Surrogate-model predictions for real and hypothetical materials:

Formula, Functional, Remark, Mean nearest-neighbour bond distance [Å]
"non-crystalline Si–Te–Se (15 at.% Si, 24 at.% Te and 61 at.% Se)", ML-r2SCAN+rVV10, a learned potential made the glass, 2.426
non-crystalline ZrLaHfOx (Zr:La:Hf = 71:22:7), ML-r2SCAN+rVV10, a learned potential made the glass, 2.221
"non-crystalline W–Ta–B–N (36 at.% W, 2 at.% Ta, 59 at.% B and 3 at.% N)", ML-r2SCAN, a learned potential made the glass, 2.375
non-crystalline titanium hafnium oxide (Hf/(Ti+Hf) = 0.25), ML-r2SCAN+rVV10, a learned potential made the glass, 1.989
amorphous Hf60Sc19Zr14Y7 oxide, ML-r2SCAN+rVV10, a learned potential made the glass, 2.124
"a-Mo–Hf–Nb (53 at.% Mo, 25 at.% Hf and 22 at.% Nb)", ML-r2SCAN, a learned potential made the glass, 2.987
amorphous N39Ca32Zn29 oxide, ML-r2SCAN+rVV10, a learned potential made the glass, 2.090
"a-Co–Fe–W–B (52 at.% Co, 25 at.% Fe, 12 at.% W and 11 at.% B)", ML-r2SCAN, a learned potential made the glass, 2.515